According to ML-r2SCAN meta-GGA, rhombohedral LiBSe<sub>2</sub>O<sub>8</sub> (R3m) (remark: without LO-TO splitting) has a top optical phonon of 1138 cm-1.
According to ML-r2SCAN with HSE06's shift, amorphous Ge25In19S43Te13 (remark: a learned potential made the glass; this method failed a lab check) has a predicted Tauc gap of 0.97 eV.
According to ML-r2SCAN meta-GGA, a (111) slab of orthorhombic La<sub>3</sub>ZnSn<sub>2</sub> (Cmcm) has a work function of 3.15 eV.
According to ML-r2SCAN with HSE06 band edges, S on N's site in MgHfN2 (I41/amd) (remark: further charges may be stable) has a transition level above valence band (+1/0) of 1.78 eV.
At the ML-r2SCAN meta-GGA level, Ga2C3 (C2/m) (at 300 K) shows an isotopically pure lattice thermal conductivity of 11.7 W/(m K).
At the ML-r2SCAN meta-GGA level, a dilute Sr solute in hexagonal zirconium (Zr) (P6<sub>3</sub>/mmc) shows a heat of solution from its element of 1.94 eV.
According to ML-HSE06 hybrid DFT, triclinic Nb<sub>8</sub>NiC<sub>7</sub>O<sub>28</sub> (P1) has a predicted band gap of 0.99 eV.
According to ML-r2SCAN with HSE06 band edges, a mercury monovacancy in orthorhombic HgP<sub>2</sub> (Pna2<sub>1</sub>) (remark: further charges may be stable) has a transition level above valence band (0/-1) of 0.11 eV.
At the ML-HSE06+D3 level, AgGaTe2 (R-3m) shows an energy of formation of -0.13 eV/atom.
At the ML-r2SCAN+rVV10 level, amorphous Sb73Hf17Ti10 oxide (remark: a learned potential made the glass) shows a density of 6.14 g/cm³.
According to ML-r2SCAN+rVV10, a (001) slab of tetragonal ZnCd<sub>2</sub>InSe<sub>4</sub> (I-42m) has a surface energy of 0.45 J/m2.
At the ML-r2SCAN meta-GGA level, a (102) slab of monoclinic C<sub>7</sub>H<sub>4</sub>ONBr (P2<sub>1</sub>) shows an ionization energy of 5.80 eV.
According to ML-HSE06+SOC, the junction between ZnO and AlGaN (93.75% Al), (10−10) orientation, at the in-plane lattice constant of Mg<sub>0.125</sub>Zn<sub>0.875</sub>O (remark: this method failed a lab check) has an electron barrier from the first layer into the second of 1.37 eV.
According to ML-r2SCAN+rVV10, amorphous Mo90Al10 oxynitride with 25% N (remark: a learned potential made the glass) has a Young's modulus of 93 GPa.
At the ML-r2SCAN+U level, monoclinic Ba<sub>6</sub>U<sub>2</sub>TiSi<sub>3</sub>O<sub>18</sub> (Cc) shows a hole mass of 30.2 m_e.
At the ML-r2SCAN+rVV10 with HSE06 band edges level, a film of cubic Mo (110) on cubic NaBr (100) (remark: this method failed a lab check) shows an electron barrier of 1.19 eV.
At the ML-r2SCAN meta-GGA level, rhombohedral La<sub>2</sub>Fe<sub>5</sub>SiNi<sub>7</sub> (R-3m) shows a shear modulus of 54 GPa.
At the ML-r2SCAN+rVV10 level, monoclinic PdGeSe (P2<sub>1</sub>/c) shows a shear modulus of 51 GPa.
According to an ML model of the study of adsorption in HSE06 (starting from r2SCAN's structures), the (0001) surface of MnFe5Ge3 (P-31m) has an adsorption energy of H2O by HSE06 of -0.62 eV.
According to ML-r2SCAN meta-GGA, a (041) slab of orthorhombic TiGa<sub>2</sub>Ge (Cmcm) has a surface energy of 0.96 J/m2.
According to ML-r2SCAN+rVV10, monoclinic YAlCl<sub>6</sub> (C2) has a mean electron mass of 2.30 m_e.
According to ML-r2SCAN+rVV10 with HSE06 band edges, Pt (001) on a Cu<sub>2</sub>O (111) substrate has an electron barrier of 1.20 eV.
According to ML-r2SCAN meta-GGA, monoclinic Fe<sub>4</sub>Rh<sub>5</sub>Pd<sub>2</sub> (C2/m) has a plasma frequency of 3.98 eV.
At the ML-r2SCAN with HSE06 band edges level, the AuGa<sub>2</sub>/Si (111) contact (remark: this method failed a lab check) shows an electron barrier of 0.74 eV.